## Hf2Zn2Ga4Te3S9 (P21212)
ML-r2SCAN results
bulk elastic modulus: 36.4 GPa

## orthorhombic Al1 B1 Ba1 O4 (I2_12_12_1)
ML-r2SCAN, quasi-harmonic to first order results
r²SCAN orientation-averaged coefficient of linear thermal expansion at 300 K: 7.4 10⁻⁶/K

## monoclinic Al1 O4 W1(0 1 0) (P2_1/c)
ML-r2SCAN+U results
surface energy γ: 1.30 J m-2

## monoclinic C6H12F6O8S4Sr(1 1 1) (C2/c)
ML-r2SCAN+rVV10 results
VBM depth below vacuum: 6.63 eV

## monoclinic F8 Ge3 O8 Sn3 (P2/c)
ML-r2SCAN results
ε_elec from r2SCAN: 3.02

## rhombohedral Na1 Se2 Y1 (R-3m)
ML-r2SCAN results
me*: 0.51 m₀

## monoclinic As1 Bi1 Ga3 O16 Sc6 (Pm)
ML-r2SCAN results
mh: 7.0 m₀

## orthorhombic Cu3 O4 Sr1 (Cmmm), 300 K
ML-r2SCAN results
phonon thermal conductivity of the isotopically pure crystal: 6.6 W/m-K

## Y2Cu2Ag (P4/mbm), (201) surface
ML-RPBE results
RPBE Ead(CO): -1.26 eV

## Hf4WSi4N (R3m)
ML-r2SCAN results
shear elastic modulus: 104 GPa

## amorphous Hf62Y38 oxynitride with 11% N
ML-r2SCAN+rVV10 results
remark: a learned potential made the glass
density: 7.94 g cm⁻³

## C8H7BrO2V (P-1)
ML-HSE06 results
estimated bandgap energy: 3.37 eV

## orthorhombic Bi2 Cs2 Zr1(1 1 0) (Ibam), from the bulk band edges
ML-HSE06 results
VBM depth below vacuum: 2.12 eV

## CoGeTe3O12 (P1)
ML-r2SCAN+U results
shear elastic modulus: 69 GPa

## GeWO5 (P4/n), (001) surface, from the bulk band edges
ML-r2SCAN+rVV10 results
VBM depth below vacuum: 9.17 eV

## monoclinic Cr1 Li1 P2 S7(0 1 0) (C2)
ML-r2SCAN results
surface energy γ: 0.27 J m-2

## monoclinic Fe1 Ge8 S32 Sn23 (Cm)
ML-r2SCAN+rVV10 results
shear elastic modulus: 17.8 GPa

## triclinic As1 In1 Mn1 O5 (P-1)
ML-r2SCAN+U+rVV10 results
ΔEf: -1.80 eV/atom

## crystalline Mo3Nb on amorphous ZrO2
ML-r2SCAN results
remark: a learned potential made the glass; this method failed a lab check
gate electrode EWF: 3.90 eV

## orthorhombic Co3 Ru2 Si1(0 1 0) (Cmmm)
ML-r2SCAN results
NH3 adsorption energy (r2SCAN): -0.95 eV

## hexagonal Mg1 Nb3 S6 (P-62m)
ML-r2SCAN results
bulk elastic modulus: 74 GPa

## monoclinic B1 Ba1 Co6 Se12 (C2)
ML-r2SCAN results
intraband plasma frequency: 1.03 eV

## MoC(10-10) on a PrSF(001) substrate
ML-r2SCAN+rVV10 with HSE06 band edges results
remark: this method failed a lab check; 4f levels left out
n-type barrier height: -0.10 eV

## Sb3Te2O (P-3m1), neutral O vacancy, O-rich
ML-r2SCAN+rVV10 results
defect formation energy: 2.49 eV

## triclinic Ca4 O5 P1 Rb1 (P1)
ML-r2SCAN results
bulk elastic modulus: 56 GPa

## Cu3TaTe4(100)/HoN6(011) [Fddd] heterostructure, coincidence cell 3
ML-r2SCAN+rVV10 with HSE06 band edges results
remark: 4f levels left out
valence band lineup (film measured from the substrate): 2.12 eV

## LaZn5(10-10) on an ε-GaSe(0001) substrate
ML-r2SCAN+rVV10 with HSE06 band edges results
remark: this method failed a lab check
n-type barrier height: 0.63 eV

## tetragonal C4 Co1 Mo4(1 0 0) (I4/m)
ML-RPBE results
RPBE Ead(COOH): -0.92 eV

## Al0.125Ga0.875As0.5625Sb0.4375/Al0.625Ga0.375As0.4375Sb0.5625 interface, strained to In0.125Al0.875Sb (001)
ML-HSE06 with spin–orbit coupling results
remark: this method failed a lab check
valence band lineup (first layer measured from the second layer): 0.23 eV

## Td-WTe2 contact to 1L BiOI
ML-r2SCAN+rVV10 results
work of adhesion W_adh for rigid separation: 0.21 J m-2

## TmSc3O6 (P-1)
ML-r2SCAN results
mh: 2.96 m₀

## cubic Ga1 La1 Pd1 Zr1 (F-43m)
ML-HSE06 results
estimated bandgap energy: 0.00 eV